Surrogate-model predictions

Im-3m Nb(100)/P6_3/mmc InGaO3(10-12) interface
functional: ML-r2SCAN+rVV10
remark: this method failed a lab check: work of separation
interface separation energy: 3.4 J/m²

P4/nmm Ta2Se(001)/P-1 HfZrO4(101) [baddeleyite (-101)] interface
functional: ML-r2SCAN+rVV10
remark: this method failed a lab check: work of separation
interface separation energy: 0.55 J/m²

Pmn2_1 WTe2(001)/Pmmn CuTe(001) interface
functional: ML-r2SCAN+rVV10
interface separation energy: 0.27 J/m²

Pm-3m MgAg(110) on Pmn21 WTe2(001)
functional: ML-r2SCAN+rVV10
interface separation energy: 0.69 J/m²

Pm-3m RuAl(100) on Pm-3m VTc(100)
functional: ML-r2SCAN+rVV10
interface separation energy: 8.68 J/m²

Pm-3m YbIn(110) on Pm-3m PrB6(111)
functional: ML-r2SCAN+rVV10
interface separation energy: 1.8 J/m²

Fm-3m Cu(111)/R-3c Ni3C(10-14) interface
functional: ML-r2SCAN+rVV10
interface separation energy: 3.54 J/m²

Pm-3m TmIn3(100)/P6_3/mmc MoTe2(0001) interface
functional: ML-r2SCAN+rVV10
remark: this method failed a lab check: work of separation
interface separation energy: 0.83 J/m²